Estimated by a model fitted to DFT

LuPd(110)/Ga(100) stack by surrogate r²SCAN+rVV10 -> work of separation 2.26 J/m²